Estimated by a model fitted to DFT

* 4H-SiC, nearest-neighbor pair of an O atom at an interstitial site and Pt at a Si site: ML-estimated HSE06 (remark: shallow levels aren't counted) energy of the +2/+1 transition above the valence band top 0 eV
* c-In2O3, Be-on-In substitution complexed with vanadium at an interstitial site: surrogate hybrid DFT (HSE06) complex binding energy for (Be_In-vanadium_i)²⁺ from Be_In⁻ + vanadium_i³⁺ (isolated defects minus complex) 2.54 eV
* monoclinic HfO2, Fe_Hf-V_O pair: estimated HSE06 energy lowering upon pairing, Fe_Hf(0) + v_O(+2) → Fe_Hf–v_O(+2) 0.55 eV
* InGaZnO4 (P2/m), Ta substituting for In immediately neighbouring the I_O substitutional defect, an ordered alloy: ML-predicted HSE06 neutral binding energy -0.62 eV
* rock-salt TaC, Si_C + V_C complex: surrogate r2SCAN diffusion barrier 4.24 eV
* silicon, Au at a site normally held by Si directly beside Sn substituting for Si: surrogate HSE06 complex binding energy with E_F at the conduction band's bottom 0.23 eV
* α-quartz SiO2, phosphorus at an oxygen site paired with a copper atom at an interstitial site: ML-estimated HSE06 binding energy of the +4 complex -1.53 eV
* ZrO2 (P21/c), As in interstitial configuration [+1], monoclinic: ML-HSE06 rate-limiting migration barrier 2.52 eV
* wurtzite ZnO, interstitial N in the 0 charge state: ML-r2SCAN migration barrier 1.67 eV
* HfZrO4 (Pc), complex of nitrogen substituting for oxygen and an oxygen interstitial, an ordered alloy: estimated HSE06 binding energy of the neutral pair 1.3 eV
* wurtzite GaN, complex of the In_Ga substitutional defect and interstitial Cu at nearest-neighbour separation: estimated HSE06 (remark: shallow levels aren't counted) ε(+2/+1) above the valence band maximum 0.59 eV
* hexagonal BN, complex of F on the N site and substitutional F on the N sublattice: ML-HSE06 (remark: shallow levels aren't counted) +4/+2 thermodynamic level (from VBM) 0.87 eV